Crystal, Theory, Valence offset (film less substrate) [eV]
PbTiO3 (100) [Pm-3m]/Sr2Sn (100) [Pnma], ML-r²SCAN+rVV10 with HSE06 band edges, -2.70